Estimated by a model fitted to DFT

4H-SiC, S on Si's site next to interstitial F by ML-predicted HSE06 => binding energy (positive if they attract) (Fermi level at the valence band's top) -0.44 eV
wurtzite GaN, Sr on Ga's site next to interstitial H by estimated HSE06 => binding energy of the complex formed via Sr_Ga(0) + H_i(+1) → Sr_Ga–H_i(+1) 1.04 eV
theta-Al2O3 (C2/m), Mn_Al-V_O pair by ML-HSE06 => pair binding energy at total charge +1 1.89 eV